Estimated by a model fitted to DFT

[surrogate r²SCAN+rVV10] Zr2InN(10-10)/CoSi2(111): ideal work of separation (W_sep) = 2.18 J/m2
[surrogate r²SCAN+rVV10] BaWO4(001)/SiS2(010): ideal work of separation (W_sep) = 0.34 J/m2
[surrogate r²SCAN+rVV10] RbTbS2(10-14)/ScNiSb(110): ideal work of separation (W_sep) = 0.88 J/m2
[surrogate r²SCAN+rVV10] YN(100)/Sr2Si(100): ideal work of separation (W_sep) = 0.65 J/m2
[surrogate r²SCAN+rVV10] I41/amd YSi2(101) on Fm-3m GdSb(100): ideal work of separation (W_sep) = 1.41 J/m2
[surrogate r²SCAN+rVV10] Ir2P(110)/K2Se(110) (remark: this method failed a lab check: work of separation): ideal work of separation (W_sep) = 1.03 J/m2
[surrogate r²SCAN+rVV10] Ni3B(010)/Bi(0001): ideal work of separation (W_sep) = 2.15 J/m2
[surrogate r²SCAN+rVV10] FePt(101)/CdZnTe2(100) [zincblende (110)] (remark: this method failed a lab check: work of separation): ideal work of separation (W_sep) = 1.3 J/m2
[surrogate r²SCAN+rVV10] NbGa3(101)/HfIr3(100): ideal work of separation (W_sep) = 4.72 J/m2
[surrogate r²SCAN+rVV10] Cu2CdSiTe4(001)/AlO2H(100): ideal work of separation (W_sep) = 0.38 J/m2
[surrogate r²SCAN+rVV10] Fd-3m LuRh2(110) on Immm CsO(010) (remark: this method failed a lab check: work of separation): ideal work of separation (W_sep) = 1.21 J/m2
[surrogate r²SCAN+rVV10] Pm-3m HoTl(111) on Fm-3m NdTe(100): ideal work of separation (W_sep) = 1.27 J/m2
[surrogate r²SCAN+rVV10] rhombohedral MoS2(0001)/K2MgH4(001): ideal work of separation (W_sep) = 0.28 J/m2
[surrogate r²SCAN+rVV10] HoTe(100)/NbRuSb(110) (remark: this method failed a lab check: work of separation): ideal work of separation (W_sep) = 1.79 J/m2
[surrogate r²SCAN+rVV10] N-terminated antiperovskite-type Ti3AlN(001) covered by Ru(0001) (remark: this method has passed no lab check, and failed one on pairs that react): separation work = 4.51 J/m2
[surrogate r²SCAN+rVV10] TiSi2(021) [Cmcm]/Nb3B4(001): ideal work of separation (W_sep) = 3.93 J/m2
[surrogate r²SCAN+rVV10] I4/mcm Ta2Si(211) on Fm-3m ZrN(100): ideal work of separation (W_sep) = 2.51 J/m2
[surrogate r²SCAN+rVV10] Cu2SnTe3(010)/Mo2B(101): ideal work of separation (W_sep) = 2.33 J/m2
[surrogate r²SCAN+rVV10] ScGe(001)/SeO2(100) (remark: this method failed a lab check: work of separation): ideal work of separation (W_sep) = 1.37 J/m2
[surrogate r²SCAN+rVV10] scheelite-type CaMoO4(112) covered by Ag(001) (remark: this method failed a lab check: a work of adhesion's change between two substrates): separation work = 0.59 J/m2
[surrogate r²SCAN+rVV10] MgAg(110)/Ir3Si(110): ideal work of separation (W_sep) = 3.81 J/m2
[surrogate r²SCAN+rVV10] CaF2(110)/perovskite CaSnO3(010): ideal work of separation (W_sep) = 1.17 J/m2
[surrogate r²SCAN+rVV10] CrO2(110)/TiSi(001): ideal work of separation (W_sep) = 2.9 J/m2
[surrogate r²SCAN+rVV10] YbPd(110)/CuAlSe2(110) (remark: this method failed a lab check: work of separation): ideal work of separation (W_sep) = 1.41 J/m2
[surrogate r²SCAN+rVV10] PtSb(10-10)/PbClF(001) (remark: this method failed a lab check: work of separation): ideal work of separation (W_sep) = 0.28 J/m2
[surrogate r²SCAN+rVV10] IrGe(101)/Nb4AlC3(0001): ideal work of separation (W_sep) = 4.48 J/m2
[surrogate r²SCAN+rVV10] P4/mmm TiAlN2(110) [rock salt (100)] on P-43n Ag3PO4(100) (remark: this method failed a lab check: work of separation): ideal work of separation (W_sep) = 2.09 J/m2
[surrogate r²SCAN+rVV10] Fm-3m HoAs(100) on Imma SiB3(010) (remark: this method failed a lab check: work of separation): ideal work of separation (W_sep) = 1.74 J/m2
[surrogate r²SCAN+rVV10] Si3N4(0001) (β-silicon nitride type) covered by Ta(110) (remark: this method failed its lab check): separation work = 3.6 J/m2
[surrogate r²SCAN+rVV10] Pnma NiSi(011) on I4/mcm Fe2B(101): ideal work of separation (W_sep) = 4.19 J/m2
[surrogate r²SCAN+rVV10] Bi2GeTe4(0001)/AgAlTe2(110): ideal work of separation (W_sep) = 0.19 J/m2
[surrogate r²SCAN+rVV10] TiAl3(112)/Cu2GeTe3(101): ideal work of separation (W_sep) = 1.64 J/m2